Properties predicted by machine learning for known or invented materials (not first-principles results)

Compound; Symmetry; Case; Method; Remark; Result
Mn2Co2IrRhSn2; No. 115; -; ML-r²SCAN; -; cell volume per atom 14 Å3/atom
film of Cu2CdSnS4 (001) on TlBr (110); -; -; ML-r2SCAN+rVV10 with HSE06 band edges; -; Ec(Cu2CdSnS4) - Ec(TlBr) -0.1 eV
Sr4Ru7Si6; Im-3m; -; ML-r²SCAN; probably metallic, and in good metals electrons carry most of the heat; theoretical minimum κL 0.9 W/mK
CsKCu2TeS; Pmmn; Ta on Cu's site; ML-r2SCAN, against HSE06's band edges; -; depth ΔE of the deepest defect level from the closer of Ec and Ev 0.9 eV
Zr2Sc2Be13; No. 164; -; ML-r²SCAN; -; luminous transmittance of a 10 nm thick film 29 %
Hf3Ir20Ti6; No. 225; -; ML-r²SCAN; -; ε2^inter(5 eV) 12
Co2Ge3Te3; No. 148; -; ML-DD-r2SCANH with spin-orbit coupling; -; DD-r2SCANH minimum direct gap minus fundamental gap 0.03 eV
312 MAX phase Zr3SnC2; -; -; ML-r²SCAN; -; spectral width of the hyperbolic regime 0.00 eV